At the ML-HSE06+SOC level, an Al0.875Ga0.125As/In0.125Al0.4375Ga0.4375P heterostructure, strained to GaAs0.75P0.25 (001) (remark: this method failed a lab check) shows a CBM of In0.125Al0.4375Ga0.4375P relative to Al0.875Ga0.125As of -0.10 eV.

At the ML-HSE06+SOC level, GaSb/InAs0.25P0.5625Sb0.1875 on AlP0.75Sb0.25(001) (remark: this method failed a lab check) shows a CBM of InAs0.25P0.5625Sb0.1875 relative to GaSb of -0.48 eV.

According to ML-HSE06+SOC, an AlAs0.5P0.25Sb0.25/In0.875Al0.125P heterostructure, strained to GaAs (110) (remark: this method failed a lab check) has a CBM of In0.875Al0.125P relative to AlAs0.5P0.25Sb0.25 of 0.05 eV.

According to ML-HSE06+SOC, a Hg0.625Cd0.375S0.125Te0.875/In0.8125Al0.1875Sb heterostructure, strained to CdTe (001) (remark: this method failed a lab check) has a CBM of In0.8125Al0.1875Sb relative to Hg0.625Cd0.375S0.125Te0.875 of 0.54 eV.

According to ML-HSE06+SOC, an Al0.5Ga0.5As0.0625P0.9375/Al0.6875Ga0.3125As0.875P0.125 heterostructure, strained to In0.25Ga0.75As (001) (remark: this method failed a lab check) has a CBM of Al0.6875Ga0.3125As0.875P0.125 relative to Al0.5Ga0.5As0.0625P0.9375 of 0.29 eV.

At the ML-HSE06+SOC level, a Zn0.1875Cd0.8125Se/Hg0.4375Cd0.5Mg0.0625Se heterostructure, strained to InP (001) (remark: this method failed a lab check) shows a CBM of Hg0.4375Cd0.5Mg0.0625Se relative to Zn0.1875Cd0.8125Se of -0.58 eV.

According to ML-HSE06+SOC, an Al0.5Ga0.5As/Cd0.125Mg0.875S0.875Te0.125 heterostructure, strained to GaAs (001) (remark: this method failed a lab check) has a CBM of Cd0.125Mg0.875S0.875Te0.125 relative to Al0.5Ga0.5As of -0.20 eV.

At the ML-HSE06+SOC level, an Al0.25Ga0.75As0.875Sb0.125/In0.3125Al0.6875As heterostructure, strained to InP (001) (remark: this method failed a lab check) shows a CBM of In0.3125Al0.6875As relative to Al0.25Ga0.75As0.875Sb0.125 of 0.34 eV.